# Learned estimates of DFT results (not calculations)

## P63/mmc BaAgP(0001) on R-3m KLuS2(0001)
ML-r²SCAN+rVV10 results
remark: this method failed a lab check
work of separation: 1.13 J m⁻²

## HoRh(110) deposited on Cu2CdSnTe4(001)
ML-r²SCAN+rVV10 results
remark: this method failed a lab check
work of separation: 1.77 J m⁻²